Machine-learning estimates, not calculations

Calculations on the Mg_W-Cl_i complex in 2H-WSe2 (space group P63/mmc) with estimated HSE06 yield a binding energy of the complex formed via Mg_W(-2) + Cl_i(+1) → Mg_W–Cl_i(-1) of 1.64 eV.
With ML-predicted HSE06, we obtain for a single Sn atom replacing In and Ta at a site normally held by Ga side by side in CuAu-I ordered InGaAs2 (an ordered alloy) an energy gain upon Sn_In(+1) + Ta_Ga(0) → Sn_In–Ta_Ga(+1) of 0.04 eV.
Calculations on the nearest-neighbour pair of the Hf-on-La substitution and one I atom in place of a host O atom in A-La2O3 with ML-predicted HSE06 (remark: shallow levels aren't counted) yield a +4/+2 transition level relative to the CBM (downward) of 4.5 eV.
Calculations on Br_Ni + V_Ni complex in Ni (fcc) with ML-estimated r2SCAN yield a migration energy of 1.2 eV.
With estimated r2SCAN, we obtain for Ti(Ga) diffusing via V(Ga) [+2] in GaSb (zinc-blende) a diffusion barrier of 1.65 eV.
With ML-estimated HSE06, we obtain for a complex of one Hf atom in place of a host O atom and the Co interstitial at nearest-neighbour separation in hafnon (HfSiO4) a E_B (neutral) of 2.03 eV.
Calculations on a complex of C occupying one O site and interstitial O at nearest-neighbour separation in α-quartz SiO2 (space group P3221) with ML-HSE06 yield a stabilization energy of the pair in C_O(+1) + O_i(0) → C_O–O_i(+1) of 5.59 eV.
With ML-HSE06, we obtain for the first-neighbour pair formed by the Na_Ga substitutional defect and the Fe_Ga substitutional defect in β-Ga2O3 (space group C2/m) an association energy for Fe_Ga(0) + Na_Ga(-1) → Fe_Ga–Na_Ga(-1) of 0.48 eV.
With estimated HSE06, we obtain for Sb_i(+5) in YOF (rhombohedral) a migration barrier of 2.99 eV.
Calculations on the first-neighbour pair formed by an extra Mn atom between lattice sites and substitutional N on the Si site in silicon with estimated HSE06 (remark: shallow levels aren't counted) yield a E(+1/0) − E_VBM of 0.54 eV.
With estimated r2SCAN, we obtain for the interstitial Fe atom, q = 0 in θ-Al2O3 a hopping barrier for long-range diffusion of 0.14 eV.
Calculations on migration of interstitial Al in In2O3 (space group Ia-3) (bixbyite, charge +1) with ML-predicted r2SCAN yield an energy barrier for diffusion (excluding formation) of 1.43 eV.
Calculations on a Re atom occupying a B site beside an Al atom occupying a B site in BN (space group F-43m) with ML-predicted HSE06 (remark: shallow levels aren't counted) yield a transition level above valence band (0/-1) of 4.9 eV.
Calculations on the +1 state of O-site N with an adjacent O vacancy in polar orthorhombic HfO2 with estimated r2SCAN yield a migration energy of 1.32 eV.
With ML-predicted HSE06, we obtain for a complex of Al substituting for Si and Y substituting for Si in 4H-SiC (space group P63mc) a complex binding energy for total charge +1 of 0.41 eV.
Calculations on a complex of P occupying one N site and the Sn_Al substitutional defect at nearest-neighbour separation in wurtzite AlN with ML-predicted HSE06 yield a complex binding energy with E_F at the conduction band's bottom of 0.64 eV.
With surrogate HSE06, we obtain for the Ga-on-C substitution immediately neighbouring the Li_i defect in diamond (C) a stabilization energy of the pair in Ga_C(-1) + Li_i(+1) → Ga_C–Li_i(0) of 1.9 eV.
Calculations on a Ge atom occupying a Mo site paired with a F_i interstitial in molybdenite (MoS2) (space group P63/mmc) with ML-predicted HSE06 yield a neutral binding energy of 0.21 eV.
Calculations on a complex of Cl occupying one O site and Cl substituting for O at nearest-neighbour separation in anatase (TiO2) with surrogate HSE06 (remark: shallow levels aren't counted) yield a transition level below conduction band (+6/+4) of 2.75 eV.
With ML-predicted HSE06, we obtain for a single Sc atom replacing Ce adjacent to one Ce atom in an interstitial position in fluorite CeO2 a binding energy (positive if they attract) (between neutral defects) of 3.65 eV.
With ML-HSE06, we obtain for P on Zr's site next to interstitial Cu in HfZrO4 (space group Pc) (an ordered alloy) (remark: shallow levels aren't counted) a ε(+3/+2) above the valence band maximum of 2.17 eV.
With estimated HSE06, we obtain for Ca on the In sublattice and a single Sn atom replacing In side by side in zinc-blende InP (space group F-43m) a binding energy (positive if they attract) (Ca_In(-1) + Sn_In(+1) → Ca_In–Sn_In(0)) of 0.3 eV.
Calculations on Mn at a site normally held by Ge as a nearest neighbour of a single O interstitial in diamond-cubic Ge (space group Fd-3m) with ML-HSE06 (remark: shallow levels aren't counted) yield a +1/0 level relative to the VBM of 0.17 eV.
With estimated r2SCAN, we obtain for diffusing Cr interstitials in the 0 charge state in Si2N2O (orthorhombic) an energy barrier for diffusion (excluding formation) of 0.46 eV.